Estimates, from a fitted model

Columns: ML-estimated Debye temperature Θ_D [K]; ML-estimated Young's modulus [GPa]; ML-estimated room-temperature thermal conductivity [W/(cm K)]
MgH6C5O8: 400 37.2 0.0270
TaNbVSe<sub>2</sub>S: 290 144 0.0189
LuCrB<sub>4</sub>: 780 465 0.135
LuC<sub>1.75</sub>Si<sub>0.25</sub>Co: 420 242 0.106
EuCoGe: 230 86 0.0459
SiB<sub>2</sub>Rh<sub>5</sub>: 370 211 0.151
SnCl4: 130 11.8 0.0125
YbAs<sub>12</sub>Os<sub>4</sub>: 330 184 0.0368
YbTaTiNbV: 200 98 0.098
Mo<sub>3</sub>NiB<sub>3</sub>: 700 470 0.319
GdV2InO8: 390 110 0.0438
OS<sub>0.99</sub>Cl<sub>0.01</sub>: 210 16.5 0.0345
La4Te3O4: 250 75 0.0300
NbGe (P4/nmm, #129): 420 234 0.166
NbSeRh: 280 157 0.0316
Fe2.92Si1.02Te1.4S0.6 (P63/mmc): 250 76 0.0422
Bi<sub>0.3</sub>Sc<sub>0.7</sub>Au<sub>2</sub>: 180 95 0.175
YNiPd<sub>3</sub>: 290 157 0.383
RbBr3: 110 11.1 0.00451
SrCo<sub>1.4</sub>Ni<sub>0.6</sub>P<sub>2</sub>: 330 114 0.181
W2Ga: 370 305 0.190
LuNi0.408Pd0.272Si3.13 (Cmmm): 440 177 0.189
Sc<sub>15</sub>Ir<sub>2</sub>S<sub>15</sub>: 420 135 0.111
ScMn<sub>3</sub>Ga<sub>19</sub>: 320 125 0.163
La<sub>4</sub>B<sub>2</sub>Ir<sub>3</sub>: 200 88 0.0395
PdSeO: 230 59 0.084
Sm3Fe5O12: 500 182 0.0481
Eu2Hg7: 130 42.7 0.150
Mg(GeCo)<sub>2</sub> (I4/mmm, #139): 410 167 0.389
YTi<sub>4</sub>Si<sub>8</sub>: 650 243 0.199
MgAsPt<sub>5</sub>: 260 197 0.225
ZnPd<sub>3</sub>N: 250 138 0.167